Estimated by a model fitted to DFT

ZrSiS (001) grown on cubic C (110)
functional: ML-predicted r²SCAN+rVV10
remark: this method failed a lab check: work of separation
ideal work of separation (W_sep): 1.46 J/m²

Ce (111)/TiSi (001) stack
functional: ML-predicted r²SCAN+rVV10
remark: this method has passed no lab check, and failed one on pairs that react
separation work: 2.69 J/m²

NbRu (110) grown on Ba₂HfS₄ (001)
functional: ML-predicted r²SCAN+rVV10
remark: this method failed a lab check: work of separation
ideal work of separation (W_sep): 1.53 J/m²

Ti₅Se₄ (100) grown on SiGe (110)
functional: ML-predicted r²SCAN+rVV10
remark: this method failed a lab check: work of separation
ideal work of separation (W_sep): 1.2 J/m²

PtCoO₂ (0001) grown on RhF₃ (101̄4)
functional: ML-predicted r²SCAN+rVV10
remark: this method failed a lab check: work of separation
ideal work of separation (W_sep): 3.53 J/m²

SrPd₅ (101̄0) grown on Sr (0001)
functional: ML-predicted r²SCAN+rVV10
ideal work of separation (W_sep): 3.09 J/m²

La₂Hf₂O₇ (110) grown on Cu₃TaSe₄ (110)
functional: ML-predicted r²SCAN+rVV10
ideal work of separation (W_sep): 0.68 J/m²

LiO (101̄0) grown on KErS₂ (101̄4)
functional: ML-predicted r²SCAN+rVV10
ideal work of separation (W_sep): 0.67 J/m²

Pd₂B (010) grown on SrPd₂ (110)
functional: ML-predicted r²SCAN+rVV10
ideal work of separation (W_sep): 3.08 J/m²

ThN (100) grown on Ta (100)
functional: ML-predicted r²SCAN+rVV10
ideal work of separation (W_sep): 2.8 J/m²

Pd (100) grown on Bi₄Si₃O₁₂ (100)
functional: ML-predicted r²SCAN+rVV10
remark: this method failed a lab check: work of separation
ideal work of separation (W_sep): 1.34 J/m²

Fm-3m Cu(111) on Fm-3m RbI(100)
functional: ML-predicted r²SCAN+rVV10
remark: this method failed a lab check: work of separation
ideal work of separation (W_sep): 0.4 J/m²